These calculated values have been blurred a little, so none is exact

Compound & Space group & Case & Method & Result \\
\hline
monoclinic ZrO2 & P21/c & single O interstitial as a nearest neighbour of interstitial O & approximate HSE06 & binding energy (positive if they attract) (O_i(-2) + O_i(-2) → O_i–O_i(-4)) -0.35 eV \\
Cu2O & Pn-3m & substitutional Cl on the O sublattice paired with a Zn atom occupying a Cu site & approximate HSE06 & energy lowering upon pairing, Cl_O(+1) + Zn_Cu(0) → Cl_O–Zn_Cu(+1) -0.06 eV \\